Machine-learning estimates, not calculations

estimated r2SCAN+rVV10 gives Mg$_2$Ge (110) deposited on InGaP$_2$ (100) [zincblende (110)] a work of separation of 1 J/m^2.
estimated r2SCAN+rVV10 predicts that NiSi$_2$ (110) deposited on CuGaSe$_2$ (110) (remark: this method failed a lab check: work of separation) has a work of separation of 1.2 J/m^2.
estimated r2SCAN+rVV10 predicts that P-3m1 NiTe2(0001) on Fm-3m LiF(100) (remark: this method failed a lab check: work of separation) has a work of separation of 0.2 J/m^2.
estimated r2SCAN+rVV10 predicts that VN (100) deposited on BaSe (100) (remark: this method failed a lab check: work of separation) has a work of separation of 0.7 J/m^2.
estimated r2SCAN+rVV10 gives CoGe (100) deposited on SrH$_2$ (100) (remark: this method failed a lab check: work of separation) a work of separation of 1.4 J/m^2.
estimated r2SCAN+rVV10 predicts that KHoS$_2$ (0001) deposited on AgLaOS (001) has a work of separation of 1.1 J/m^2.
estimated r2SCAN+rVV10 gives I4/mmm PbF4(001) on Fm-3m CaO(100) a work of separation of 0.9 J/m^2.
estimated r2SCAN+rVV10 predicts that NdCd (110) deposited on WB (001) has a work of separation of 2.9 J/m^2.
estimated r2SCAN+rVV10 predicts that Im-3m W(111) on Pmn21 Cu2HgSiSe4(010) (remark: this method failed a lab check: work of separation) has a work of separation of 2.6 J/m^2.
estimated r2SCAN+rVV10 predicts that BaF$_2$ (110) deposited on InN (11$\bar{2}$0) has a work of separation of 0.8 J/m^2.
estimated r2SCAN+rVV10 gives ZnGa$_2$O$_4$ (100) deposited on CaNb$_2$O$_4$ (100) a work of separation of 2.1 J/m^2.
estimated r2SCAN+rVV10 predicts that Ta$_3$B$_2$ (110) deposited on BaCu$_2$Se$_2$ (001) (remark: this method failed a lab check: work of separation) has a work of separation of 3.2 J/m^2.